Formula; Symmetry; Method; Remark; Result
amorphous Si-Ge-Zn-O (cation ratio Si:Ge:Zn = 45:32:23); -; ML-r²SCAN with HSE06's shift; "a learned potential made the glass; this method failed a lab check"; predicted E_g (Tauc) 4.64 eV
W₂C(111) (Pbcn)/Bi₂Sn₂O₇(110) (Fd3̄m) interface; -; ML-r²SCAN+rVV10 with HSE06 band edges; this method failed a lab check; Schottky barrier to the conduction band 0.76 eV
BiF₃(011̄5) surface; R3̄c; ML-r2SCAN meta-GGA; -; ionization potential 7.59 eV
Ac₁₂Rh₄S₂₁O₃; P4̄3m; ML-r²SCAN+rVV10; -; bulk elastic modulus 76 GPa